Predictions of a model fitted to DFT for possibly hypothetical materials (not first-principles results)

Hg2PoS (space group F-43m) / ML-r²SCAN+rVV10 / formation enthalpy -0.1 eV per atom
Rb2GeTeSe2 (space group C2/m) / ML-r²SCAN+rVV10 / m_e* 0.9 m0
BaY2Mg3 (space group P4/mmm) / ML-r2SCAN / estimated VBM–CBM gap 0.0 eV
Mg2Sc3Nb3Zn6O20 (023) (space group Cmcm), from the bulk band edges / ML-r2SCAN / ionization potential (IP) 6.6 eV